Compound	Symmetry	System	Functional	Result
ordered Hf$_{0.5}$Zr$_{0.5}$Nb$_{2}$ (100) surface	F-43m	-	ML-r²SCAN	ΔE_O* (r2SCAN) -3.3 eV
Bi$_{4}$Se$_{3}$ (0001) surface	R-3m	-	ML-RPBE	RPBE adsorption energy of H 1.0 eV
TaRh2Zn2	I4/mmm	(001) surface	an ML model of the study of adsorption in HSE06 (starting from r2SCAN's structures)	E$_{ads}$(S) from HSE06 -1.3 eV
Lu$_{3}$Cu$_{4}$Sn$_{4}$ (001) surface	Immm	-	ML-RPBE	RPBE adsorption energy of H -0.3 eV
YPd3Cu2	P6/mmm	(10-11) surface	ML-RPBE	RPBE adsorption energy of H -0.4 eV
ZrRh (100) surface	Pm-3m	-	ML-RPBE	ΔE$_{ads}$(CH$_{3}$) at the RPBE level 0.4 eV
Th$_{2}$W$_{3}$P (01-12) surface	R-3m	-	ML-RPBE	RPBE adsorption energy of H -0.8 eV
Ti$_{2}$O$_{3}$ (10-1) surface	C2/m	-	an ML model of the study of adsorption in HSE06+D4 (starting from r2SCAN+rVV10's structures)	CO adsorption energy (HSE06+D4) -0.8 eV
Fe$_{2}$Si$_{3}$O$_{8}$ (100) surface	C2/m	-	an ML model of the study of adsorption in HSE06 (starting from r2SCAN's structures)	E$_{ads}$(H) from HSE06 0.6 eV
MnMo$_{3}$B$_{4}$ (100) surface	P-43m	-	ML-RPBE	RPBE adsorption energy of N -1.2 eV
FeCo$_{2}$Pt$_{2}$ (101) surface	I4/mmm	-	ML-r²SCAN	H$_{2}$O adsorption energy (r2SCAN) -0.6 eV
Cr$_{8}$AsC$_{7}$ (110) surface	I-43m	-	an ML model of the study of adsorption in HSE06+D4 (starting from r2SCAN+rVV10's structures)	HSE06+D4 adsorption energy of oxygen -1.0 eV
MgMn8Si10O30	C2/c	(110) surface	an ML model of the study of adsorption in HSE06+D4 (starting from r2SCAN's structures)	H$_{2}$O adsorption energy (HSE06+D4) -1.2 eV
Ca$_{2}$Mg$_{7}$NiTe$_{9}$ (11-20) surface	R3m	-	an ML model of the study of adsorption in HSE06+D4 (starting from r2SCAN's structures)	HSE06+D4 adsorption energy of hydrogen -0.8 eV
HfTa$_{2}$W$_{2}$Ni$_{14}$Te (001) surface	I-4m2	-	ML-RPBE	RPBE adsorption energy of N 1.3 eV
PrVGa$_{6}$ (001) surface	P4/mmm	-	ML-r²SCAN	ΔE_H* (r2SCAN) -0.3 eV
Mg$_{14}$Ag$_{13}$ (111) surface	Pm-3m	-	ML-RPBE	ΔE$_{ads}$(CH$_{3}$) at the RPBE level 0.8 eV
Ru$_{4}$IrZn (211) surface	I422	-	ML-r²SCAN	ΔE_H* (r2SCAN) -0.7 eV
CdTa6Se8	R-3	(11-20) surface	an ML model of the study of adsorption in HSE06+D4 (starting from r2SCAN's structures)	CO adsorption energy (HSE06+D4) -2.2 eV
TiCoB	Pmmn	(102) surface	ML-r²SCAN	ΔE_H* (r2SCAN) -1.1 eV
ScRu2	P63/mmc	(10-12) surface	ML-BEEF-vdW, on RPBE's structures	BEEF-vdW nitrogen adsorption energy E$_{ads}$ -1.5 eV
Mo$_{6}$FeRh$_{3}$N$_{2}$ (001) surface	P2$_{1}$	-	ML-r²SCAN	ΔE_S* (r2SCAN) -2.6 eV
K$_{3}$Na$_{2}$Cr$_{12}$Cu$_{18}$O$_{40}$ (111) surface	Pm	-	ML-r²SCAN	OH adsorption energy (r2SCAN) -0.3 eV
U$_{2}$SnSbSe$_{2}$ (011) surface	Pmmm	-	ML-RPBE	RPBE adsorption energy of H 0.2 eV